Neural-network predictions for possibly hypothetical materials (not simulated directly)

(100)-oriented orthorhombic NiMg₄Si surface (Cmce, #64)
functional: ML-DFT (r2SCAN)
electron work function: 3.70 eV

rhombohedral Ga₄CdAs₄Se (R3m, #160)
functional: ML-HSE06 with spin-orbit coupling where it matters, averaged at 300 K, over all directions
direction-averaged hole mass from HSE06: 0.43 m_0

triclinic GdRbP₂S₆ (P-1, #2)
functional: ML-DFT (r2SCAN)
shear modulus of elasticity: 12.9 GPa

rhombohedral Sb₂Te₃(0001) grown on rhombohedral InSe(0001)
functional: ML-r2SCAN+rVV10
remark: this method failed a lab check
ideal work of separation (W_sep): 0.24 J/m2

monoclinic Dy₇SmO₁₆ (C2/m, #12)
functional: ML-DFT (r2SCAN)
ion-clamped dielectric constant: 3.96

hexagonal TaS₂(0001) grown on cubic LiZnN(110)
functional: ML-r2SCAN+rVV10
remark: this method failed a lab check
ideal work of separation (W_sep): 0.94 J/m2

monoclinic scandium disilicate (Sc₂Si₂O₇) (C2/m, #12), Mn_Sc center
functional: ML-r2SCAN with HSE06 band edges
remark: further charges may be stable
(0/+) donor level above the valence band: 1.83 eV

tungsten-titanium-zirconium-silicon amorphous alloy (54 at.% W, 14 at.% Ti, 11 at.% Zr and 21 at.% Si)
functional: ML-DFT (r2SCAN)
remark: a learned potential made the glass
ΔE_form: -0.02 eV/atom

interface of GaPSb (Sb fraction 0.8125) with InAlAs (In fraction 0.25) grown on InP(001)
functional: ML-HSE06 + SOC
remark: this method failed a lab check
valence band offset of GaP₀.₁₈₇₅Sb₀.₈₁₂₅ with respect to In₀.₂₅Al₀.₇₅As: 0.98 eV

Tl(0001)–single-layer PdS₂ interface
functional: ML-r2SCAN+rVV10
work of separation without relaxation: 0.52 J/m2

monoclinic (H₃O)Br·H₂O (P2₁/c, #14)
functional: ML-r2SCAN and r2SCAN+rVV10
ion-clamped dielectric constant: 2.62

tetragonal IrAg₃In₄Cd₃S₁₂ (I4₁/amd, #141), Ni_Ir center
functional: ML-DD-RSH-CAM
remark: further charges may be stable
(-/0) acceptor level above the valence band: 0.61 eV

interface of Al₀.₀₆₂₅Ga₀.₉₃₇₅As₀.₄₃₇₅Sb₀.₅₆₂₅ with AlAs grown on GaAs(001)
functional: ML-HSE06 + SOC
remark: this method failed a lab check
conduction band offset of AlAs with respect to Al₀.₀₆₂₅Ga₀.₉₃₇₅As₀.₄₃₇₅Sb₀.₅₆₂₅: -0.16 eV

a-Si₂₉.₃Na₃.₉B₂.₅O₆₄.₃
functional: ML-DFT (r2SCAN)
remark: a learned potential made the glass
zero-frequency dielectric constant: 4.37

rhombohedral Al₆Au₈Pd (R-3, #148)
functional: ML-DFT (r2SCAN)
shear modulus of elasticity: 35.7 GPa

cubic AlZn₄Sm (F-43m, #216)
functional: ML-DFT (r2SCAN)
ΔHf: -0.24 eV/atom

tetragonal Sn₂Sr₂BaO₇ (P4₂/mnm, #136)
functional: ML-B3LYP
predicted band gap: 4.15 eV

a-Ga₀.₉Sc₀.₁O₁.₅/Si gate stack
functional: ML-r2SCAN with hybrid band edges
remark: a learned potential made the glass; this method failed a lab check
conduction-band offset ΔEc (barrier for electrons): -0.34 eV

cubic FeSi(100) with a cubic ErAs(100) overlayer
functional: ML-r2SCAN+rVV10 with HSE06 band edges
remark: this method failed a lab check; 4f levels left out
Schottky barrier to the conduction band: 0.77 eV

cobalt-iron-hafnium-boron amorphous alloy (43 at.% Co, 32 at.% Fe, 8 at.% Hf and 17 at.% B)
functional: ML-DFT (r2SCAN)
remark: a learned potential made the glass
dens.: 8.94 g/cm3

a-Hf₂₀.₄P₈.₄Si₄.₇O₅₇.₂N₉.₃
functional: ML-DFT (r2SCAN)
remark: a learned potential made the glass
zero-frequency dielectric constant: 12.4

amorphous silicon-antimony-selenium (5 at.% Si, 52 at.% Sb and 43 at.% Se)
functional: an ML model of a learned potential
dens.: 5.27 g/cm3

monoclinic copper(II) perrhenate (CuRe₂O₈) (C2/m, #12), (110) surface, from the bulk band edges
functional: ML-hybrid DFT (HSE06)
E_vac − E_VBM: 9.58 eV

cubic IrRhYLa (F-43m, #216)
functional: ML-DFT (r2SCAN)
unscreened plasma frequency: 3.44 eV